Machine-learning estimates, not calculations

{"compound": "α-quartz SiO2", "space_group": "P3221", "system": "extra Li atom between lattice sites directly beside the H_i defect", "method": "ML-predicted HSE06", "binding energy (positive if they attract) (H_i(-1) + Li_i(+1) → H_i–Li_i(0)) [eV]": 1.91}
{"compound": "zinc-blende SiGe", "space_group": "F-43m", "system": "Sb-on-Ge substitution and F at a site normally held by Si side by side, an ordered alloy", "method": "ML-estimated HSE06", "binding energy of the pair in charge state -1 [eV]": 1.43}
{"compound": "CdTe", "space_group": "F-43m", "system": "Nb migration by the vacancy mechanism, zinc-blende, on Cd's site, paired with a vacancy of Cd, charge +1", "method": "estimated r2SCAN", "kinetic barrier to long-range diffusion [eV]": 1.48}
{"compound": "β-Si3N4", "system": "Ti on Si's site next to Zr on Si's site", "method": "ML-HSE06", "binding energy of the -1 complex [eV]": 0.21}
{"compound": "wurtzite BeO", "space_group": "P63mc", "system": "C on Be's site next to interstitial N", "method": "ML-predicted HSE06", "binding energy for C_Be(+2) + N_i(0) → C_Be–N_i(+2) [eV]": 1.53}
{"compound": "monoclinic HfO2", "system": "first-neighbour pair formed by an extra C atom between lattice sites and Nb on the Hf sublattice", "method": "surrogate HSE06", "charge-conserving binding energy for Nb_Hf(+1) + C_i(0) → Nb_Hf–C_i(+1) [eV]": 0.58}
{"compound": "HfZrO4", "space_group": "Pc", "system": "Ga on Hf's site next to Ta on Zr's site, an ordered alloy", "method": "surrogate HSE06", "reaction energy gain for Ga_Hf(-1) + Ta_Zr(0) → Ga_Hf–Ta_Zr(-1) [eV]": 0.12}
{"compound": "Y3Al5O12", "system": "+4 state of Ge atom at an interstitial site, garnet", "method": "ML-predicted r2SCAN", "activation energy for migration [eV]": 1.37}
{"compound": "crystalline InGaZnO4, with Ga and Zn ordered in rows", "system": "V_O-Be_i complex", "method": "ML-HSE06", "remark": "shallow levels aren't counted", "ε(+4/+2) measured down from the conduction band edge [eV]": 1.3}
{"compound": "Si2N2O", "space_group": "Cmc21", "system": "Si vacancy paired with an extra, interstitial H atom", "method": "estimated HSE06", "remark": "shallow levels aren't counted", "energy of the 0/-1 transition above the valence band top [eV]": 1.91}
{"compound": "α-Al2O3", "system": "Cd substituting for Al paired with an extra, interstitial F atom", "method": "estimated HSE06", "binding energy (positive if they attract) (between neutral defects) [eV]": 0.78}
{"compound": "4H-SiC", "space_group": "P63mc", "system": "vacant C site next to Bi on the C sublattice", "method": "ML-estimated HSE06", "complex binding energy for total charge -2 [eV]": 2.81}
{"compound": "zinc-blende GaAs", "space_group": "F-43m", "system": "C_Ga substitutional defect immediately neighbouring one Ag atom in place of a host Ga atom", "method": "surrogate HSE06", "binding energy (positive if they attract) (Ag_Ga(-2) + C_Ga(+1) → Ag_Ga–C_Ga(-1)) [eV]": 0.91}
{"compound": "ZnTe", "space_group": "F-43m", "system": "Nb_int in the +2 charge state, zinc-blende", "method": "ML-predicted r2SCAN", "migration barrier [eV]": 1.53}
{"compound": "InGaAs2", "system": "Ru_int in the 0 charge state, ordered zinc-blende", "method": "ML-estimated r2SCAN", "migration barrier [eV]": 0.71}
{"compound": "β-Ga2O3", "system": "Be substituting for Ga adjacent to Fe at an interstitial site", "method": "ML-predicted HSE06", "remark": "shallow levels aren't counted", "E(+2/+1) − E_VBM [eV]": 0.44}